amorphous Si92Fe5Pb3 oxide by ML-r²SCAN (remark: a learned potential made the glass) -> static dielectric constant ε$_0$ 4.19
melt-quenched amorphous Si$_{0.78}$B$_{0.22}$O$_{0.76}$N$_{0.76}$ by ML-r²SCAN (remark: a learned potential made the glass) -> static dielectric constant ε$_0$ 5.63
amorphous Ni86Mg14 oxynitride with 6% N by ML-r²SCAN (remark: a learned potential made the glass) -> static dielectric constant ε$_0$ 12.2
amorphous Zr70Si17Mo13 oxide by ML-r²SCAN (remark: a learned potential made the glass) -> static dielectric constant ε$_0$ 17.9
melt-quenched amorphous (ZnO)$_{0.925}$(La$_2$O$_3$)$_{0.054}$(In$_2$O$_3$)$_{0.022}$ by ML-r²SCAN (remark: a learned potential made the glass) -> static dielectric constant ε$_0$ 14.2
melt-quenched amorphous (Al$_2$O$_3$)$_{0.65}$(SiO$_2$)$_{0.291}$(B$_2$O$_3$)$_{0.06}$ by ML-r²SCAN (remark: a learned potential made the glass) -> static dielectric constant ε$_0$ 7.34
melt-quenched amorphous (In$_2$O$_3$)$_{0.325}$(HfO$_2$)$_{0.371}$(ZnO)$_{0.305}$ by ML-r²SCAN (remark: a learned potential made the glass) -> static dielectric constant ε$_0$ 16.9
melt-quenched amorphous (ZnO)$_{0.788}$(Al$_2$O$_3$)$_{0.152}$(Ga$_2$O$_3$)$_{0.061}$ by ML-r²SCAN (remark: a learned potential made the glass) -> static dielectric constant ε$_0$ 11.0
amorphous Mo52Sc36B12 oxynitride with 72% N by ML-r²SCAN (remark: a learned potential made the glass) -> static dielectric constant ε$_0$ 23.6
amorphous In54Zn32Cu14 oxide by ML-r²SCAN (remark: a learned potential made the glass) -> static dielectric constant ε$_0$ 15.0
melt-quenched amorphous Si$_{87}$H$_8$N$_5$ (density 2.060 g/cm³) by ML-r²SCAN (remark: a learned potential made the glass) -> static dielectric constant ε$_0$ 14.2
melt-quenched amorphous (SnO$_2$)$_{0.54}$(SiO$_2$)$_{0.27}$(WO$_3$)$_{0.19}$ by ML-r²SCAN (remark: a learned potential made the glass) -> static dielectric constant ε$_0$ 10.1
melt-quenched amorphous Si$_{57}$C$_{33}$B$_{10}$ (density 2.060 g/cm³) by ML-r²SCAN (remark: a learned potential made the glass) -> static dielectric constant ε$_0$ 14.3
melt-quenched amorphous Ge$_{32}$Te$_{23}$Se$_{45}$ (at.%) by ML-r²SCAN (remark: a learned potential made the glass) -> static dielectric constant ε$_0$ 12.6
melt-quenched amorphous (Ta$_2$O$_5$)$_{0.316}$(GeO$_2$)$_{0.368}$(HfO$_2$)$_{0.316}$ by ML-r²SCAN (remark: a learned potential made the glass) -> static dielectric constant ε$_0$ 13.8
melt-quenched amorphous Ga$_{18}$Ge$_{23}$Si$_{20}$Te$_{39}$ (at.%) by ML-r²SCAN (remark: a learned potential made the glass) -> static dielectric constant ε$_0$ 18.2
melt-quenched amorphous (Ta$_2$O$_5$)$_{0.379}$(PbO)$_{0.621}$ by ML-r²SCAN (remark: a learned potential made the glass) -> static dielectric constant ε$_0$ 21.4
melt-quenched amorphous Ge$_{36}$Si$_{20}$Sb$_{19}$Se$_{25}$ (at.%) by ML-r²SCAN (remark: a learned potential made the glass) -> static dielectric constant ε$_0$ 19.8
melt-quenched amorphous (Y$_2$O$_3$)$_{0.544}$(Ta$_2$O$_5$)$_{0.211}$(SiO$_2$)$_{0.246}$ by ML-r²SCAN (remark: a learned potential made the glass) -> static dielectric constant ε$_0$ 17.0
melt-quenched amorphous P$_{55}$Se$_{45}$ (at.%) by ML-r²SCAN (remark: a learned potential made the glass) -> static dielectric constant ε$_0$ 9.7
amorphous Hf50Ta44Pb6 oxide by ML-r²SCAN (remark: a learned potential made the glass) -> static dielectric constant ε$_0$ 18.9
melt-quenched amorphous Ti$_{19}$As$_{11}$Te$_{17}$Se$_{53}$ (at.%) by ML-r²SCAN (remark: a learned potential made the glass) -> static dielectric constant ε$_0$ 19.1
melt-quenched amorphous (SiO$_2$)$_{0.711}$(Al$_2$O$_3$)$_{0.111}$(TeO$_2$)$_{0.178}$ by ML-r²SCAN (remark: a learned potential made the glass) -> static dielectric constant ε$_0$ 5.53
melt-quenched amorphous Ge$_{21}$Si$_5$Te$_{19}$S$_{55}$ (at.%) by ML-r²SCAN (remark: a learned potential made the glass) -> static dielectric constant ε$_0$ 8.2
a-Hf$_{84}$Ti$_{16}$ (at.%, density 2.449 g/cm³) by ML-r²SCAN (remark: a learned potential made the glass) -> static dielectric constant ε$_0$ 17.0
melt-quenched amorphous (Bi$_2$O$_3$)$_{0.282}$(GeO$_2$)$_{0.526}$(HfO$_2$)$_{0.192}$ by ML-r²SCAN (remark: a learned potential made the glass) -> static dielectric constant ε$_0$ 17.2
melt-quenched amorphous Zr$_{0.58}$Pb$_{0.24}$Ti$_{0.09}$Hf$_{0.09}$O$_{0.7}$N$_{0.7}$ by ML-r²SCAN (remark: a learned potential made the glass) -> static dielectric constant ε$_0$ 28.8
a-Ta$_{79}$Zr$_{21}$ (at.%, density 2.301 g/cm³) by ML-r²SCAN (remark: a learned potential made the glass) -> static dielectric constant ε$_0$ 17.7
melt-quenched amorphous Sn$_{17}$Ge$_{13}$Se$_{56}$S$_{14}$ (at.%) by ML-r²SCAN (remark: a learned potential made the glass) -> static dielectric constant ε$_0$ 11.3
melt-quenched amorphous (SiO$_2$)$_{0.889}$(P$_2$O$_5$)$_{0.078}$(La$_2$O$_3$)$_{0.033}$ by ML-r²SCAN (remark: a learned potential made the glass) -> static dielectric constant ε$_0$ 4.67
melt-quenched amorphous Ti$_{0.84}$La$_{0.16}$O$_{0.33}$N$_{1.06}$ by ML-r²SCAN (remark: a learned potential made the glass) -> static dielectric constant ε$_0$ 33.8
melt-quenched amorphous HfO$_2$–TiO$_2$ (80 mol% HfO$_2$, 20 mol% TiO$_2$) by ML-r²SCAN (remark: a learned potential made the glass) -> static dielectric constant ε$_0$ 20.8